BeHCl (Ima2) was studied in ML-r2SCAN+rVV10 shifted to the HSE06 gap, where its photon energy hν at the 10 per micron onset of direct absorption equals 7.5 eV. Within ML-DFT-r2SCAN, MnAcBaTe4 (#63) is found to have a magnetic moment of 0.64 μB/atom.